{"formula": "Pmmn RuB2(100) on P21/c ZrO2(110)", "xc": "ML-r²SCAN+rVV10", "remark": "this method failed a lab check", "work of separation [J/m²]": 1.7}
{"formula": "Mn₆Cu₂Al", "sg": "R3̄", "xc": "ML-DFT-r2SCAN", "bulk modulus [GPa]": 91}
{"formula": "Cs5LiVInF14", "sg": "Fm-3m", "xc": "ML-DFT-HSE06", "predicted band gap [eV]": 3.4}
{"formula": "Ba₃W₂O₉", "sg": "C2/c", "case": "O vacancy (V_O), Δμ at the growth limit of lowest defect ΔHf", "xc": "ML-r²SCAN with HSE06 band edges", "remark": "further charges may be stable", "formation energy with Fermi level in mid gap [eV]": -1.1}
{"formula": "K₃VO₃S", "sg": "P2₁/m", "case": "substitutional N on the S site (N_S)", "xc": "ML-r²SCAN with HSE06 band edges", "remark": "further charges may be stable", "transition level above valence band (0/-1) [eV]": 2.2}
{"formula": "Cs2Co3NbS4", "sg": "C222", "xc": "ML-DFT-r2SCAN", "energy of formation [eV/atom]": -0.9}
{"formula": "amorphous Si47Ca44Mg9 oxide", "xc": "ML-r²SCAN+rVV10", "remark": "a learned potential made the glass", "density [g/cm³]": 2.8}
{"formula": "Ba₂InV₃O₁₁", "sg": "P2₁/c", "xc": "ML-DFT-r2SCAN", "energy of formation [eV/atom]": -2.8}
{"formula": "Ag₃CuO₂", "sg": "R3̄m", "case": "(0001) surface plane", "xc": "ML-DFT-r2SCAN", "ionization energy [eV]": 5.5}
{"formula": "RbBaPO4", "sg": "Pnma", "case": "(001) surface", "xc": "ML-DFT-r2SCAN", "ionization energy [eV]": 4.4}
{"formula": "bilayer RhBr3", "xc": "ML-r²SCAN+rVV10", "remark": "this method failed a lab check", "work of separation [J/m²]": 0.23}
{"formula": "FeAlTe₃", "sg": "Cc", "xc": "ML-DFT-r2SCAN", "shear modulus [GPa]": 13}
{"formula": "La₁₂Co₅Se", "sg": "Immm", "xc": "ML-DFT-r2SCAN", "predicted band gap [eV]": 0.0}
{"formula": "Cu(001)/NaF(110)", "xc": "ML-r²SCAN+rVV10 with HSE06 band edges", "electron barrier [eV]": 3.4}
{"formula": "a-SiYOxNy (Si:Y = 88:12, O:N = 58:42)", "xc": "ML-r²SCAN with HSE06's shift", "remark": "a learned potential made the glass; this method failed a lab check", "predicted Tauc gap [eV]": 4.9}
{"formula": "a-Te₀.₈₄Nb₀.₁₂Bi₀.₀₄O₂.₀₄", "xc": "ML-DFT-r2SCAN", "remark": "a learned potential made the glass", "static dielectric constant": 26}
{"formula": "Ge₀.₈₇₅Sn₀.₁₂₅/Si₀.₄₀₆₂₅Ge₀.₅₉₃₇₅, pseudomorphic on Si₀.₅Ge₀.₅(001)", "xc": "ML-HSE06 with spin–orbit coupling", "remark": "this method failed a lab check", "electron barrier from the first layer into the second [eV]": 0.0}
{"formula": "TaRe₂C₂", "sg": "P6₃/mmc", "case": "pair of Re_Ta and Ta_Re antisite defects, charge: 0", "xc": "ML-DFT-r2SCAN", "energy to exchange two nearby atoms [eV]": 2.1}
{"formula": "GaAs₀.₀₆₂₅P₀.₉₃₇₅/AlAs₀.₄₃₇₅Sb₀.₅₆₂₅, pseudomorphic on InP(001)", "xc": "ML-HSE06 with spin–orbit coupling", "remark": "this method failed a lab check", "hole barrier from the first layer into the second [eV]": -0.1}
{"formula": "Mg4In2O6(O2)", "sg": "Cm", "xc": "ML-DFT-r2SCAN", "energy of formation [eV/atom]": -2.3}
{"formula": "Ga₂Cu₂O₅", "sg": "Pbam", "case": "for T = 300 K", "xc": "ML-DFT-r2SCAN", "isotopically pure lattice thermal conductivity [W/(m K)]": 9}
{"formula": "1L WS₂ supported on Cu(100)", "xc": "ML-r²SCAN+rVV10", "unrelaxed work of separation [J/m²]": 0.9}
{"formula": "AlN(101̄0) with a PdTe(0001) overlayer", "xc": "ML-r²SCAN+rVV10 with HSE06 band edges", "remark": "this method failed a lab check", "electron barrier [eV]": 3.3}
{"formula": "In2MoN4", "sg": "Cmcm", "xc": "ML-DFT-r2SCAN", "predicted band gap [eV]": 1.1}